Rough figures, taken from calculations and perturbed at random

Task: estimate the approximate HSE06 result for S on the O site paired with a missing O atom in monoclinic HfO2 in P21/c (remark: a level of S_O–v_O may be missing).
Answer: energy of the +4/+2 transition above the valence band top 1.93 eV

Task: estimate the approximate HSE06 result for Ga substituting for Zr and a single La atom replacing Zr side by side in monoclinic ZrO2 (remark: the host may rearrange around Ga_Zr–La_Zr(0)).
Answer: 0/-2 charge-state transition energy above the VBM 1.78 eV

Q: What does approximate HSE06 give for the first-neighbour pair formed by S at a site normally held by N and Ca on the Ga sublattice in wurtzite GaN in P63mc?
A: The binding energy with pair and constituents neutral is 3.35 eV.

Task: estimate the approximate HSE06 result for a nearest-neighbor pair of Se in place of one Si atom and B replacing a Si atom in c-Si.
Answer: charge-conserving binding energy for B_Si(-1) + Se_Si(+2) → B_Si–Se_Si(+1) 0.76 eV

Task: estimate the approximate HSE06 result for the 1NN complex of the N_C substitutional defect with the S_C substitutional defect in diamond (C).
Answer: transition level above valence band (+2/+1) 0.4 eV

Task: estimate the approximate HSE06 result for the 1NN complex of an empty O lattice site with a single B atom replacing Si in hafnon, HfSiO4.
Answer: binding energy (positive if they attract) (B_Si(-1) + v_O(+1) → B_Si–v_O(0)) 2.01 eV

Q: What does approximate HSE06 give for C on the O sublattice and one Si atom in place of a host Al atom side by side in α-Al2O3?
A: The E(0/-1) − E_VBM is 4.86 eV.

Task: estimate the approximate r2SCAN result for the +2 state of the interstitial Ca atom in bulk hexagonal BN.
Answer: activation energy for migration (within the (0 0 1) plane) 0.35 eV